Estimates for ideal, clean interfaces

Within ML-predicted r2SCAN+rVV10, Pm-3m HoMg(100) on Im-3m W(111) is found to have a work of separation of 3.7 J/m².
Within ML-predicted r2SCAN+rVV10, PbF2(110) (fluorite structure) with a Hf(0001) overlayer (remark: this method failed a lab check: a work of adhesion's change between two substrates) is found to have a work of separation of 2.5 J/m².
Within ML-predicted r2SCAN+rVV10, Fm-3m LiCl(100) with a Pm-3m SrTiO3(100) overlayer is found to have a work of separation of 0.6 J/m².
Within ML-predicted r2SCAN+rVV10, Im-3m K(111) on Pm-3m LaSn3(111) is found to have a work of separation of 0.7 J/m².
Within ML-predicted r2SCAN+rVV10, Fm-3m KBr(100) with a C2/c GdNbO4(110) overlayer is found to have a work of separation of 0.6 J/m².
Pm-3m LuPd(100) with a Cmcm CrB(010) overlayer was studied in ML-predicted r2SCAN+rVV10, where its work of separation equals 4 J/m².
R-3m RbYS2(11-20) with a Fd-3m Ge(111) overlayer was studied in ML-predicted r2SCAN+rVV10, where its work of separation equals 1 J/m².
Within ML-predicted r2SCAN+rVV10, Fd-3m YNi2(110) with a R-3c Ni3C(01-12) overlayer is found to have a work of separation of 4 J/m².
Pm-3m YMg(100) with a Fd-3m LuRh2(111) overlayer was studied in ML-predicted r2SCAN+rVV10, where its work of separation equals 3.7 J/m².
P63/mmc LaSeF(10-10) on R-3c Al2O3(0001) was studied in ML-predicted r2SCAN+rVV10, where its work of separation equals 1.1 J/m².
Pb-terminated PbTiO3(100) (tetragonal perovskite structure) with an Os(0001) overlayer was studied in ML-predicted r2SCAN+rVV10 (remark: this method failed a lab check: a work of adhesion's change between two substrates), where its work of separation equals 1.1 J/m².
Within ML-predicted r2SCAN+rVV10, I41/amd TbVO4(100) with a P-3m1 BaMg2Bi2(10-11) overlayer is found to have a work of separation of 0.8 J/m².